Predictions of a model fitted to DFT for real and hypothetical materials (not first-principles results):

Calculations on CrAlO3 [Pna21] with ML-r²SCAN, of the electrons alone, at long wavelengths yield a refractive index of 2.08.
With ML-r²SCAN, we obtain for tetragonal barium strontium zirconium oxide Ba₂SrZr₂O₇ [I4/mmm] a mh (∥ ab) of 3.6 m₀.
Calculations on monoclinic Sr-Ag-Ga compound Sr₈Ag₂Ga [Cm] with ML-r²SCAN (remark: probably metallic, and in good metals electrons carry most of the heat) yield a minimum lattice thermal conductivity of 0.264 W/m·K.
Calculations on tetragonal indium magnesium gold silicide In₂MgAu₄Si₃ [P4̄m2] with ML-r²SCAN yield a Debye temperature θD of 207 K.
With ML-r²SCAN, we obtain for rhombohedral Ag-Zn-Ti compound AgZn₂Ti [R3m] a reflectance trough wavelength of 453 nm.
With ML-HSE, we obtain for tetragonal As₈S₅O₁₅ [P4̄2m] a predicted minimum direct energy gap of 4.00 eV.
Calculations on BaInSbO4 [Pna21] with ML-r²SCAN shifted to the HSE06 gap yield a birefringence Δn at 589 nm of 0.068.
With ML-r²SCAN and HSE06, we obtain for tetragonal SrSiF₆ [P4₂/mcm] a highest polar longitudinal optical phonon frequency of 859 cm⁻¹.